Formula & Symmetry & Case & Method & Formation energy [eV] \\
\hline
ZrSiS & P4/nmm, No. 129 & neutral Zr vacancy defect (VZr), Zr-rich conditions & ML-r²SCAN+rVV10 & 4.9 \\
Bi2WO6 & P42/mnm & neutral O vacancy, O-rich & ML-r²SCAN & 3.5 \\
Zr6ZnN & R-3 & neutral N vacancy, N-rich & ML-r²SCAN & 4.3 \\
silver magnesium tin telluride Ag$_{2}$MgSnTe$_{4}$ & P$\bar{4}$2m, No. 111 & neutral Ag vacancy defect (VAg), Ag-rich conditions & ML-r²SCAN & 0.5 \\
barium strontium telluride BaSrTe$_{2}$ & I$\bar{4}$2d, No. 122 & neutral Ba vacancy defect (VBa), Ba-rich conditions & ML-r²SCAN+rVV10 & 6.1 \\
Sc2O3 & R-3c & neutral Sc vacancy, Sc-rich & ML-r²SCAN & 13.9 \\
Cu$_{2}$O$_{5}$S & Fddd, No. 70 & neutral O vacancy defect (VO), O-rich conditions & ML-r²SCAN+U & 2.2 \\
silver aluminum tin selenide AgAlSnSe$_{4}$ & I$\bar{4}$, No. 82 & neutral Ag vacancy defect (VAg), Ag-rich conditions & ML-r²SCAN & 1.2 \\
NaCa2GaSb2Se & P2/m & neutral Se vacancy, Se-rich & ML-r²SCAN & 5.0 \\
cadmium telluride CdTe & F$\bar{4}$3m, No. 216 & neutral Cd vacancy defect (VCd), Cd-rich conditions & ML-r²SCAN+rVV10 & 2.8 \\
intermetallic Y$_{2}$IrGa$_{8}$ & P4/mmm, No. 123 & neutral Y vacancy defect (VY), Y-rich conditions & ML-r²SCAN & 2.8 \\
Dy3Ag3Bi4 & I-43d & neutral Ag vacancy, Ag-rich & ML-r²SCAN & 0.3 \\
TiRuCoGe & F-43m & neutral Co vacancy, Co-rich & ML-r²SCAN & 0.1 \\
Rb2ZrSe3 & C2/c & neutral Rb vacancy, Rb-rich & ML-r²SCAN+rVV10 & 3.5 \\
CaUO4 & P2/c & neutral O vacancy, O-rich & ML-r²SCAN & 4.0 \\
Bi$_{2}$O$_{5}$Se & Aem2, No. 39 & neutral Se vacancy defect (VSe), Se-rich conditions & ML-r²SCAN+rVV10 & 4.9 \\
lithium bismuth oxide Li$_{3}$BiO$_{4}$ & Pmn2$_{1}$, No. 31 & neutral O vacancy defect (VO), O-rich conditions & ML-r²SCAN & 1.4 \\
europium technetium oxide Eu$_{3}$TcO$_{6}$ & R$\bar{3}$, No. 148 & neutral O vacancy defect (VO), O-rich conditions & ML-r²SCAN & 4.6 \\
intermetallic HfCuPb & F$\bar{4}$3m, No. 216 & neutral Cu vacancy defect (VCu), Cu-rich conditions & ML-r²SCAN & -0.1 \\
ErRuI2 & Cmcm & neutral I vacancy, I-rich & ML-r²SCAN & 2.5 \\
indium niobium oxide InNb$_{3}$O$_{9}$ & P2$_{1}$, No. 4 & neutral O vacancy defect (VO), O-rich conditions & ML-r²SCAN & 4.3 \\
RbNbAs$_{2}$O$_{8}$ & C2/m, No. 12 & neutral O vacancy defect (VO), O-rich conditions & ML-HSE06 & 1.9 \\
Bi$_{4}$Tl$_{4}$Rb$_{4}$CsFr$_{3}$ & Imm2, No. 44 & neutral Bi vacancy defect (VBi), Bi-rich conditions & ML-r²SCAN+rVV10 & 1.6 \\
rhodium silicide RhSi & Cmme, No. 67 & neutral Rh vacancy defect (VRh), Rh-rich conditions & ML-r²SCAN & 2.4 \\
CaHPO3·H2O & P21/c & neutral O vacancy, O-rich & ML-r²SCAN & 4.1 \\
CuGeO3 & R-3 & neutral Cu vacancy, Cu-rich & ML-r²SCAN & 3.8 \\
cadmium zinc telluride CdZn$_{3}$Te$_{4}$ & P$\bar{4}$3m, No. 215 & neutral Zn vacancy defect (VZn), Zn-rich conditions & ML-r²SCAN+rVV10 & 2.5 \\
Ga2TeS2 & Immm & neutral S vacancy, S-rich & ML-r²SCAN & 2.1 \\
molybdenum calcium sulfide Mo$_{2}$CaS$_{2}$ & P2$_{1}$/m, No. 11 & neutral Mo vacancy defect (VMo), Mo-rich conditions & ML-r²SCAN & 0.8 \\
scandium aluminum oxide ScAlO$_{3}$ & P6$_{3}$cm, No. 185 & neutral Al vacancy defect (VAl), Al-rich conditions & ML-r²SCAN & 12.3 \\
calcium tantalum oxide Ca$_{2}$Ta$_{2}$O$_{7}$ & Cmcm, No. 63 & neutral O vacancy defect (VO), O-rich conditions & ML-r²SCAN & 6.4 \\
Ag3SbS4 & Pmn21 & neutral S vacancy, S-rich & ML-r²SCAN & 0.7 \\